cubic Au(111) contact on cubic AgI(110) | ML-r²SCAN+rVV10 with HSE06 band edges (remark: this method failed a lab check) | electron barrier: 1.31 eV
cubic Ir(100) contact on monoclinic In2Ge2O7(110) | ML-r²SCAN+rVV10 with HSE06 band edges (remark: this method failed a lab check) | electron barrier: 0.39 eV
cubic Nb3Au(100) contact on orthorhombic Sn2S3(101) | ML-r²SCAN+rVV10 with HSE06 band edges (remark: this method failed a lab check) | electron barrier: 0.54 eV
cubic RhSi(110) contact on tetragonal TmOI(001) | ML-r²SCAN+rVV10 with HSE06 band edges (remark: this method failed a lab check; 4f levels left out) | electron barrier: 1.96 eV
Cmcm LaRh(001) on P4/nmm LaOF(101) | ML-r²SCAN+rVV10 with HSE06 band edges (remark: this method failed a lab check) | electron barrier: 2.40 eV
monoclinic CoGe(001) contact on cubic KHgF3(100) | ML-r²SCAN+rVV10 with HSE06 band edges (remark: this method failed a lab check) | electron barrier: 0.29 eV
cubic Fe(110) contact on orthorhombic ScAlN2(110) [wurtzite (10-10)], lattice match 4 | ML-r²SCAN+rVV10 with HSE06 band edges (remark: this method failed a lab check) | electron barrier: 1.78 eV
Pnma PtGe(011) on P-6m2 InSe(0001) | ML-r²SCAN+rVV10 with HSE06 band edges (remark: this method failed a lab check) | electron barrier: -0.09 eV
rhombohedral PdCoO2(0001) contact on orthorhombic RuAs2(010) | ML-r²SCAN+rVV10 with HSE06 band edges (remark: this method failed a lab check) | electron barrier: 0.05 eV
hexagonal Mg(10-10) contact on cubic CdTe(110) | ML-r²SCAN+rVV10 with HSE06 band edges (remark: this method failed a lab check) | electron barrier: 0.14 eV
orthorhombic CoB(210) contact on rhombohedral Sr3V2O8(01-12) | ML-r²SCAN+rVV10 with HSE06 band edges (remark: this method failed a lab check) | electron barrier: 1.33 eV
P63/mmc C(0001) on Pna21 MgSiN2(010) | ML-r²SCAN+rVV10 with HSE06 band edges (remark: this method failed a lab check) | electron barrier: 3.57 eV
hexagonal Tm(0001) contact on SrBi2Nb2O9(100) [Cmc2_1] | ML-r²SCAN+rVV10 with HSE06 band edges (remark: this method failed a lab check; 4f levels left out) | electron barrier: 0.56 eV
Cmcm ZrSi(010) on P21/m HfS3(001) | ML-r²SCAN+rVV10 with HSE06 band edges (remark: this method failed a lab check) | electron barrier: 0.24 eV
P21/c MoO2(010) on P4/nmm LaCuOS(102) | ML-r²SCAN+rVV10 with HSE06 band edges (remark: this method failed a lab check) | electron barrier: 2.24 eV
W(100) [Im-3m] contact on trigonal CaMg2Sb2(0001) | ML-r²SCAN+rVV10 with HSE06 band edges (remark: this method failed a lab check) | electron barrier: 0.19 eV